However they are worded, all statements below give machine-learned estimates of the named method's results, not calculations or measurements. Some random noise has been added.

For the B interstitial paired with one Co atom in an interstitial position at nearest-neighbour distance in bulk 2H-WSe2, the surrogate HSE06 pair stabilization energy (energy saved by combining two neutral defects into a neutral complex) is 0.9 eV.
The surrogate r2SCAN bulk-to-interface segregation energy for substitutional Bi on the Si site at the plane of contact between W and Si(001) (remark: an idealized interface) is about -0.8 eV.
We report the surrogate HSE06 binding energy (neutral pair relative to its separate neutral parts, positive if bound) for a pair of adjacent defects in monolayer WS2 comprising the Mo-on-W substitution and H on the S sublattice as about 1.4 eV.
For Bi(0001) on B-ended ZrB2(0001) (aluminium diboride structure) with 13.3 O atoms per square nanometre between them (remark: not checked against measurements), the relaxed separation work expected from surrogate r2SCAN is 0.3 J/m².
For reference, the surrogate r2SCAN+rVV10 interfacial work of separation for a layer of Sn(100) on a substrate of MoB2(10-14) (rhombohedral MoB2 structure) with S impurities at 3.2e14 cm⁻² sandwiched between them (remark: this method has passed no lab check, and failed one on pairs that react) is 1.5 J/m2.
For the binding energy (energy released when two neutral defects form a neutral pair) of germanium with a single Pd atom replacing Ge sitting right next to a single As atom replacing Ge, surrogate HSE06 yields 1.5 eV.
Here the pair dissociation energy (energy needed to split the neutral pair into isolated neutral defects) for an extra Cl atom between lattice sites immediately neighbouring Na at a site normally held by Cu in Cu2O (Pn-3m) is given by surrogate HSE06 as about 0.8 eV.
In the surrogate r2SCAN description of the Cl interstitial at the SiGe(001) face beneath a layer of Hf5Ge3 (remark: an idealized interface), the interfacial segregation energy (energy at the preferred interface site, taking the semiconductor interior as zero) is -2.9 eV.
The surrogate r2SCAN+rVV10 data give the relaxed work of separation for the Ta(110)/HfO2(110) (polar orthorhombic hafnia structure) interface with B at a coverage of 1/3 ML (remark: this method failed a lab check: a work of adhesion's change between two substrates) as 2.5 J/m2.
For tetragonal zirconia-type ZrO2(001) coated with Sn(100), with an amount of O equivalent to 1.06 ML at the boundary (remark: this method failed a lab check: a work of adhesion's change between two substrates), the surrogate r2SCAN+rVV10 work of adhesion (energy per area to part the interface into relaxed surfaces, leaving the impurity where the energy is lower) is 0.81 J/m².
Entry for niobium monoxide-type NbO(110) covered first with an amount of N equivalent to 1.06 ML and then with Sn(100) (remark: this method has passed no lab check, and failed one on pairs that react): surrogate r2SCAN+rVV10 relaxed work of separation = 1.1 J/m2.
The table lists the surrogate r2SCAN dopant segregation energy for an interface between Re (hcp) and Si(110) containing one Ag atom in an interstitial position (remark: an idealized interface) as about -2.0 eV.
